Estimates for ideal, clean interfaces

Compound & Theory & Remark & Work of separation [J/m²] \\
\hline
Pa-3 CuS2(110) on P4/nmm LaCuOS(102) & ML-r²SCAN+rVV10 & this method failed a lab check: work of separation & 0.78 \\
cubic YH₂(110) on top of orthorhombic Si₂N₂O(110) & ML-r²SCAN+rVV10 & this method failed a lab check: work of separation & 2.24 \\
Pm-3m LaPb3(100) on I4/m Nb4N5(001) & ML-r²SCAN+rVV10 & - & 1.96 \\
fcc Ac(100) on top of cubic CdS(110) & ML-r²SCAN+rVV10 & this method failed a lab check: work of separation & 1.79 \\
rock-salt HgPo(110) on top of hexagonal Hf(0001) & ML-r²SCAN+rVV10 & - & 2.77 \\
cubic Fe(111) on top of rock-salt KH(110) & ML-r²SCAN+rVV10 & this method failed a lab check: work of separation & 0.99 \\
Fm-3m Ir(110) on P63/mmc MnAs(10-10) & ML-r²SCAN+rVV10 & - & 3.85 \\
tetragonal Nb₃B₂(100) on top of tetragonal Pr₂O₂Te(101) & ML-r²SCAN+rVV10 & this method failed a lab check: work of separation & 1.71 \\
orthorhombic ScGe(111) on top of B2 ErMg(100) & ML-r²SCAN+rVV10 & - & 2.21 \\
Cmcm HfGe2(010) on Im-3m W(100) & ML-r²SCAN+rVV10 & - & 4.26 \\
fluorite CaF₂(110) on top of rock-salt LiH(100) & ML-r²SCAN+rVV10 & - & 0.67 \\
tetragonal Zr₂Ni(211) on top of layered antiperovskite Na₄OI₂(001) & ML-r²SCAN+rVV10 & this method failed a lab check: work of separation & 0.57 \\